Output of a DFT surrogate for possibly hypothetical materials

rhombohedral Li₃Na₃MgBr₈ (space group R3̄m) by ML-DFT-HSE06 -> predicted band gap 5.7 eV
monoclinic Na₂Sr₃Cl₈ (space group C2/m) by ML-G0W0 with spin-orbit coupling -> predicted band gap 8.5 eV
tetragonal Sr₃HfO₅ (space group P4/nmm) by ML-DFT-HSE06 -> predicted band gap 4.5 eV
C12H16MoO7P (space group P-1) by ML-DFT-HSE06 -> predicted band gap 3.2 eV
triclinic Hf₂₆O₄₉Se₃ (space group P1) by ML-DFT-HSE06 -> predicted band gap 3.5 eV
ZrTe2O8 (space group P2) by ML-DFT-HSE06 -> predicted band gap 3.8 eV
rhombohedral La₂OTeF₂ (space group R3̄m) by ML-GW (G₀W₀@r²SCAN) -> predicted band gap 3.3 eV
In4SnBi2Te (space group I-42m) by ML-HSE06+D3 -> predicted band gap 0.0 eV
rhombohedral ScAs₃Se₆ (space group R3) by ML-DD-RSH-CAM with spin-orbit coupling -> predicted band gap 1.3 eV
K2ZrAs2 (space group Ibam) by ML-HSE06 with spin-orbit coupling -> predicted band gap 1.2 eV
Zn2BPN4 (space group I-4) by ML-DD-r²SCANH with spin-orbit coupling -> predicted band gap 5.3 eV
monoclinic Cu₂₁W₁₁Se₂S₄₂ (space group C2) by ML-DFT-HSE06 -> predicted band gap 0.1 eV